Compound	Space group	Functional	Result
monoclinic Ca9Cu2Zn4O14	#12	ML-DFT-r2SCAN	v_m 3.94 km s⁻¹
orthorhombic Hf2AlGe3	#38	ML-DFT-r2SCAN	interband ε_2 at 0.75 eV 32.3
orthorhombic BaZnAg3	#31	ML-r²SCAN+rVV10	CIELAB lightness 84.9
cubic Ag3In8Ga	#221	ML-DFT-r2SCAN	C_abs/V of a small sphere in water (700–1350 nm) 2.07 μm²/μm³
monoclinic Al2FeCu15O24	#4	ML-r²SCAN+U	transport spin polarisation 78 %
orthorhombic Ba4NiTaO8	#65	ML-r²SCAN+U and HSE06	band center of the strongest IR absorption 302 cm-1
tetragonal InSbP2	#115	ML-DFT-r2SCAN	electron polaron mass 0.182 mₑ
SnSe (010) [Cmcm] covered by AgGaS2 (110) [I-42d]	-	ML-r²SCAN+rVV10	minimum atom–atom distance between film and substrate 2.65 Å